{"formula": "AcCuSrP₂", "sg": "P3m1", "xc": "ML-r2SCAN shifted to the HSE06 gap", "refractive index at 589 nm (along c)": 4.0}